melt-quenched amorphous AlZrTeOx (Al:Zr:Te = 73:19:8) by ML-r2SCAN with HSE06's shift (remark: a learned potential made the glass; this method failed a lab check) → predicted Tauc band gap 4.90 eV
melt-quenched amorphous Si-B-O-N (cation ratio Si:B = 95:5, N/(N+O) = 0.39) by ML-r2SCAN+rVV10 (remark: a learned potential made the glass) → energy of formation from the elements -2.09 eV atom⁻¹